Machine-learning estimates, not calculations

Q: What does estimated r2SCAN give for substitutional As on the C sublattice diffusing with a C vacancy carrying total charge -1 in 3C-SiC?
A: The rate-limiting migration barrier is 4.46 eV.

Task: estimate the surrogate HSE06 result for titanium migration by the interstitial mechanism in InP (space group F-43m) (zinc-blende, charge +1).
Answer: migration barrier 1.33 eV

Task: estimate the ML-estimated r2SCAN result for diffusing Pd interstitials in charge state +4 in rutile TiO2.
Answer: migration barrier 1.56 eV

Task: estimate the ML-predicted r2SCAN result for Au in interstitial configuration carrying total charge +3 in Al2O3 (space group R-3c) (corundum).
Answer: hopping barrier for long-range diffusion 2.8 eV